Read every value below as a machine-learned estimate of what the stated method would give, not as a calculation or measurement. Some random noise has been added.

Our surrogate r2SCAN estimate of the interfacial dopant segregation energy for an interstitial C atom placed at the W-on-Si(110) interface (remark: an idealized interface) is -2.19 eV.
Within the surrogate r2SCAN approximation, the segregation energy for a single As atom replacing Ge at the buried interface of TaGe2-covered Ge(110) (remark: an idealized interface) takes the value -1.52 eV.
Within surrogate r2SCAN, the interfacial dopant segregation energy for the Au_i defect at the plane of contact between TiCr2 and Si(111) (remark: an idealized interface) comes to -2.3 eV.
For one Pd atom in an interstitial position located at the Si(110)/Pb boundary (remark: an idealized interface), the surrogate r2SCAN bulk-to-interface transfer energy (dopant energy at the best interface site minus that in the semiconductor) is -1.7 eV.
At the surrogate r2SCAN level, the segregation energy (dopant energy at the best interface site minus that inside the semiconductor) for substitutional Bi sitting between the VGe2 film and the Si(110) surface (remark: an idealized interface) is -1.39 eV.
For Ir (fcc) on SiGe(110) with an extra N atom between lattice sites at the interface (remark: an idealized interface), the best-site segregation energy expected from surrogate r2SCAN is -1.43 eV.
The surrogate r2SCAN solute segregation energy (energy with the dopant at its preferred interface site less that with it in the semiconductor) for the V/Si(110) heterointerface hosting one Cl atom in an interstitial position (remark: an idealized interface) is -3.39 eV.
For the dopant segregation energy (positive if the dopant prefers the semiconductor interior to every interface site) of the amorphous Al0.7Ca0.3O1.35/SiGe3(001) interface with the Te_Si substitutional defect (remark: an idealized interface; a learned potential made the glass), surrogate r2SCAN yields about -1.57 eV.
In surrogate r2SCAN, the interface segregation energy (referenced to the dopant inside the semiconductor, negative if the best interface site attracts it) associated with an interstitial H atom at the interface of AuGa (relaxed from COD 9008926) on SiGe(110) (remark: an idealized interface) is -1.6 eV.
System: the W/Si(110) interface with the Ta interstitial (remark: an idealized interface); functional: surrogate r2SCAN; segregation energy (minimum dopant energy over interface sites minus its energy within the semiconductor): -1.99 eV.
